# A fitted model's guesses for possibly hypothetical materials (not first-principles results)

Calculations on Sr3AgRh2 (No. 65) with ML-r2SCAN yield an imaginary part of the interband dielectric function at 1.5 eV of 20.1. With ML-r2SCAN+rVV10, we obtain for Cu6BC5N2 (No. 156) an imaginary part of the interband dielectric function at 1.5 eV of 5.81. With ML-r2SCAN, we obtain for Ti13VN13 (No. 160) an imaginary part of the interband dielectric function at 1.5 eV of 21.4. Calculations on BaGa8 (No. 2) with ML-r2SCAN yield an imaginary part of the interband dielectric function at 1.5 eV of 42.7.